Properties predicted by machine learning for materials that may not exist:

Task: estimate the ML-r²SCAN result for TiZr6CeC2N2 (space group P222, No. 16).
Answer: estimated bandgap energy 0.00 eV

Task: estimate the ML-r²SCAN result for YNbSi2Ag3 (space group Amm2, No. 38).
Answer: estimated bandgap energy 0.00 eV

Q: What does ML-r²SCAN give for Pd9ScLa2 (space group P4/mmm, No. 123)?
A: The estimated bandgap energy is 0.00 eV.

Task: estimate the ML-r2SCAN+U result for STeO6 (space group P21/c).
Answer: estimated bandgap energy 2.06 eV

Task: estimate the ML-r2SCAN+rVV10 result for ZnIn3 (space group I4/mcm).
Answer: estimated bandgap energy 0.00 eV

Q: What does ML-r²SCAN give for Ni6Sc2P5 (space group I4/mmm, No. 139)?
A: The estimated bandgap energy is 0.00 eV.

Q: What does ML-r²SCAN give for Hg3In3CdZnLi8 (space group Amm2, No. 38)?
A: The estimated bandgap energy is 0.00 eV.

Q: What does ML-r2SCAN+rVV10 give for RhZrTe4 (space group C2/m)?
A: The estimated bandgap energy is 0.00 eV.

Q: What does ML-r²SCAN give for Ag12Zr (space group I4/mmm, No. 139)?
A: The estimated bandgap energy is 0.00 eV.

Task: estimate the ML-r2SCAN+rVV10 result for BiSn2In (space group P4/mmm, No. 123).
Answer: estimated bandgap energy 0.00 eV

Q: What does ML-r²SCAN give for BaNiTiMg (space group F-43m, No. 216)?
A: The estimated bandgap energy is 0.00 eV.

Task: estimate the ML-r²SCAN result for NbCs2F6 (space group P-3m1, No. 164).
Answer: estimated bandgap energy 0.85 eV